Rough figures, taken from calculations and perturbed at random.

Question: For the interface of Al0.6875Ga0.3125N with AlN, (10−10) orientation, at the in-plane lattice constant of AlN (remark: this method failed a lab check: barrier for holes), what is the hole barrier from the first layer into the second in approximate HSE06 with spin–orbit coupling? Answer: 0.27 eV.
Within approximate r2SCAN, the energy relative to the main interface site (in place of Si, in the first atomic layer of Si) for Te substituting for Ge or Si at the Ge/Si(001) heterointerface (impurity sheet density 1.69×10¹⁴ cm⁻²) comes to 0.1 eV.
Result for a nearest-neighbor C(S)–V(Mo) pair in 2H-MoS2 (remark: C_S–v_Mo can rearrange into a lower defect), approximate r2SCAN level, transition level above valence band (0/-1): about 0.97 eV.
Approximate r2SCAN (Ansatz, on VASP's structure) | P for Si in plane 1 (site 1, with 2 Ti, 1 Ge and 3 Si as neighbours) at a contact of amorphous Ti0.50(Si,Ge)0.50 on Si0.5Ge0.5, sample 4 | shift of the electron barrier | -0.30 eV
We report the approximate HSE06 binding energy (positive if they attract) (v_C(-1) + H_i(0) → v_C–H_i(-1)) for a nearest-neighbor V(C)–H(i) pair in cubic C (Fd-3m, no. 227) as 6.0 eV.
Approximate HSE06 predicts the transition level above valence band (+5/+3) for a nearest-neighbor Al(Zr)–C(O) pair in monoclinic ordered Hf0.5Zr0.5O2 (Pc, no. 7, alloy with ordered site occupancy) (remark: the host may rearrange around Al_Zr–C_O(+5); Al_Zr–C_O(+5) may not be converged) to be 2.11 eV.
The predicted lowest energy found relative to the nearest pair (charge +3, 3.61 Å apart) for a nearest-neighbor As(Si)–S(C) pair in 4H-SiC, using approximate r2SCAN, is about -0.59 eV.
